Crystal, Space group, System, Functional, Result
Fe6Pd, "C2/m, no. 12", (001) facet, an ML model of the study of adsorption in HSE06 (starting from r2SCAN's structures), E_ads of OH (HSE06) -0.6 eV
Rb4As4O13, "F-43m, no. 216", (111) facet, an ML model of the study of adsorption in HSE06 (starting from r2SCAN's structures), O adsorption energy (HSE06) 3.0 eV
GeTe2, I-42d, (100) surface, an ML model of the study of adsorption in HSE06 (starting from r2SCAN's structures), E_ads of CO (HSE06) -0.1 eV
Ta4CNi3, "Pmmm, no. 47", (001) facet, ML-RPBE, energy of hydrogen adsorption with the revised Perdew–Burke–Ernzerhof (RPBE) functional -0.7 eV
Sc2Cd3Sn, "Pmc21, no. 26", (011) facet, ML-RPBE, energy of hydrogen adsorption with the revised Perdew–Burke–Ernzerhof (RPBE) functional -0.4 eV
SrRh2O4, "Fd-3m, no. 227", (100) facet, ML-RPBE, energy of carbon adsorption with the revised Perdew–Burke–Ernzerhof (RPBE) functional 2.8 eV
Ti2LaNi2, I4/mmm, (001) surface, an ML model of the study of adsorption in HSE06 (starting from r2SCAN's structures), H adsorption energy (HSE06) -0.8 eV
La2SnGe, P21/m, (012) surface, ML-RPBE, ΔE_OH* (RPBE) -1.5 eV
Pt2AlSi, Fm-3m, (110) surface, ML-RPBE, energy of nitrogen adsorption with the revised Perdew–Burke–Ernzerhof (RPBE) functional 0.4 eV
BaHf8NbTi26AlO5, "I4mm, no. 107", (110) facet, ML-RPBE, ΔE_OH* (RPBE) -2.2 eV
NiRh2, "P63/mmc, no. 194", (0001) facet, ML-RPBE, energy of sulfur adsorption with the revised Perdew–Burke–Ernzerhof (RPBE) functional -1.7 eV
CaW9S12, "P312, no. 149", (10-12) facet, ML-RPBE, ΔE_CO* (RPBE) -1.2 eV
Sr2Ac2Ni4Ge9Ir3, P1, (013) surface, ML-RPBE, energy of nitrogen adsorption with the revised Perdew–Burke–Ernzerhof (RPBE) functional 0.1 eV
HfThC2, "P4/mmm, no. 123", (110) facet, ML-DFT (r2SCAN), E_ads(H) from r2SCAN -0.8 eV
BaSr2CaSnSeS4, P1, (001) surface, an ML model of the study of adsorption in HSE06+D4 (starting from r2SCAN's structures), ΔE_ads(CO) at the HSE06-D4 level -0.5 eV
La2AuZn7, "P-4m2, no. 115", (001) facet, ML-DFT (r2SCAN), E_ads(H) from r2SCAN -0.5 eV
RhPdGa2, "P4/mmm, no. 123", (102) facet, ML-RPBE, energy of oxygen adsorption with the revised Perdew–Burke–Ernzerhof (RPBE) functional 0.7 eV
CaAu12, I4/mmm, (101) surface, an ML model of the study of adsorption in HSE06 (starting from r2SCAN's structures), Cl adsorption energy (HSE06) -1.1 eV
CH7N5O3, "P-1, no. 2", (110) facet, an ML model of the study of adsorption in HSE06+D4 (starting from r2SCAN's structures), ΔE_ads(H2O) at the HSE06-D4 level -0.6 eV
Bi2MnTe4, "R-3m, no. 166", (01-18) facet, ML-RPBE, ΔE_CO* (RPBE) -0.1 eV
Hf35TlSn3GeC28Sb10, "R3, no. 146", (0001) facet, ML-DFT (r2SCAN), OH adsorption energy (r2SCAN) 0.1 eV
Sr2ErSbO6, "P21/c, no. 14", (001) facet, an ML model of the study of adsorption in HSE06 (starting from r2SCAN's structures), E_ads of H2O (HSE06) -1.1 eV
BaAg2, "I41/amd, no. 141", (101) facet, ML-DFT (r2SCAN), E_ads(H) from r2SCAN -0.3 eV
VNiPt4, "Cmmm, no. 65", (100) facet, ML-DFT (r2SCAN), E_ads(N) from r2SCAN -0.6 eV
EuNaO2, R-3m, (01-12) surface, ML-DFT (r2SCAN), HCOO adsorption energy (r2SCAN) -1.4 eV
Ba6SrMgNp4O18, C2, (100) surface, an ML model of the study of adsorption in HSE06+D4 (starting from r2SCAN's structures), H adsorption energy (HSE06+D4) -0.6 eV
BaMg5Ge2, "Immm, no. 71", (001) facet, an ML model of the study of adsorption in HSE06+D4 (starting from r2SCAN's structures), H adsorption energy (HSE06+D4) -0.5 eV
Si5Ti3N2, "R-3m, no. 166", (10-110) facet, ML-DFT (r2SCAN), E_ads(H) from r2SCAN -0.4 eV
Cu6AgB6Pt9, Imm2, (010) surface, ML-DFT (r2SCAN), OH adsorption energy (r2SCAN) -0.4 eV
HfTa3Cr8, "P3m1, no. 156", (10-10) facet, ML-RPBE, ΔE_OH* (RPBE) -2.1 eV
TiZnAlSi, "P-3m1, no. 164", (0001) facet, an ML model of the study of adsorption in HSE06 (starting from r2SCAN's structures), H adsorption energy (HSE06) 0.0 eV
KCa2Cd2Sb3, "Pnma, no. 62", (312) facet, ML-RPBE, energy of hydrogen adsorption with the revised Perdew–Burke–Ernzerhof (RPBE) functional 0.5 eV